Machine-learning estimates (not simulated directly)

crystal, symmetry, functional, result
Ni6GeO8, Cmmm, ML-r2SCAN+U, hole mass 2.0 m_e
CaBi₂S₄ (calcium bismuth sulfide), #159, ML-r2SCAN+rVV10, hole mass 1.1 m_e
Zn₄FeS₅ (zinc iron sulfide), #8, ML-r2SCAN meta-GGA, hole mass 6 m_e
K₂AgCaBr₅ (potassium silver calcium bromide), #36, ML-r2SCAN+rVV10, hole mass 2.8 m_e
Ba3LaIrO6, R-3c, ML-r2SCAN meta-GGA, hole mass 4 m_e
CsTlCeBr6, P-31c, ML-r2SCAN+rVV10, hole mass 8 m_e
MnScVO5, C2/c, ML-r2SCAN+U, hole mass 4 m_e
LaAcS3, Pnma, "ML-r2SCAN+rVV10, without spin-orbit coupling, averaged at 300 K, over all directions", mean hole mass 1.0 mₑ